# Neural-network predictions for known or invented materials (not calculations)

We ran ML-DFT-r2SCAN on CrRh3Ga2 [Cmmm] and found that its bandwidth of hyperbolic dispersion is 0.000 eV.
We ran ML-DFT-r2SCAN on Ce2Rh [P63/mmc] and found that its bandwidth of hyperbolic dispersion is 0.000 eV.
We ran ML-r²SCAN+rVV10 on HfMoSe4 [C2/m] and found that its bandwidth of hyperbolic dispersion is 0.038 eV.
When BaAg2Si2 [I4/mmm] is calculated with ML-DFT-r2SCAN, the bandwidth of hyperbolic dispersion is 0.000 eV.
When Y3Ge2Sb4Au3 [P3m1] is calculated with ML-DFT-r2SCAN, the bandwidth of hyperbolic dispersion is 0.000 eV.
We ran ML-DFT-r2SCAN on Ba3Ag7Au2 [Fmmm] and found that its bandwidth of hyperbolic dispersion is 0.000 eV.
We ran ML-DFT-r2SCAN on Ca2CoAu7 [P-4m2] and found that its bandwidth of hyperbolic dispersion is 0.000 eV.
When La2Cu3PtGe4 [P-4m2] is calculated with ML-DFT-r2SCAN, the bandwidth of hyperbolic dispersion is 0.000 eV.
We ran ML-DFT-r2SCAN on Ti7Sn4 [Pm] and found that its bandwidth of hyperbolic dispersion is 0.000 eV.
We ran ML-DFT-r2SCAN on La5Hf5Al8PdRh [P4/mmm] and found that its bandwidth of hyperbolic dispersion is 0.000 eV.
We ran ML-DFT-r2SCAN on Ca2NiMg2 [Cmce] and found that its bandwidth of hyperbolic dispersion is 0.000 eV.
When La12Ti8Co5Ir6Pt9 [Pmm2] is calculated with ML-DFT-r2SCAN, the bandwidth of hyperbolic dispersion is 0.000 eV.
When Sr2ScAlIn2Bi6 [C2] is calculated with ML-r²SCAN+rVV10, the bandwidth of hyperbolic dispersion is 0.055 eV.
We ran ML-DFT-r2SCAN on ErOsB4 [Pbam] and found that its bandwidth of hyperbolic dispersion is 0.000 eV.
When Fe4Ti3Rh [P-6m2] is calculated with ML-DFT-r2SCAN, the bandwidth of hyperbolic dispersion is 0.000 eV.
When Y3Zn7Ga2As6Pd9 [P2_1/m] is calculated with ML-DFT-r2SCAN, the bandwidth of hyperbolic dispersion is 0.000 eV.